# Output of a DFT surrogate

- C10H8Dy2N4O14S in C2/c: ML-r2SCAN+rVV10 hole effective mass m_h* 8 m_0
- C18H22N2O6 in C2: ML-r2SCAN+rVV10 hole effective mass m_h* 8 m_0
- CaGaCl3 in R-3: ML-r2SCAN+rVV10 hole effective mass m_h* 2.4 m_0
- Tl3Pb2NpSe6 in C2/m: ML-r2SCAN+rVV10 hole effective mass m_h* 0.9 m_0
- PbSe3 in P-421m: ML-r2SCAN+rVV10, averaged at 300 K mean hole effective mass m_h* 0.7 m_0
- ScGa2Br5 in C2/c: ML-r2SCAN+rVV10 hole effective mass m_h* 1.2 m_0
- C7Li4BaO5P in Pna21: ML-r2SCAN+rVV10 hole effective mass m_h* 4 m_0
- NbLiF6 in R-3: ML-r2SCAN hole effective mass m_h* 14 m_0